ML-r²SCAN+rVV10 gives a-Al$_{0.85}$La$_{0.15}$O$_{x}$N$_{y}$ (N/(N+O) = 0.5) (remark: a learned potential made the glass) an E of 161 GPa.

ML-r²SCAN+rVV10 gives amorphous Si63Mg37 oxynitride with 62% N (remark: a learned potential made the glass) an E of 169 GPa.